A fitted model's guesses for known or invented materials (not first-principles results):

We ran ML-DFT-r2SCAN on orthorhombic GdO(BrO$_3$) (space group Pmmn, no. 59) and found that its ΔH$_f$ is -1.41 eV atom⁻¹.

We ran ML-DFT-r2SCAN on hexagonal K$_2$PtO$_3$ (potassium platinum oxide) (space group P6$_3$/mcm, no. 193) and found that its estimated VBM–CBM gap is 2.20 eV.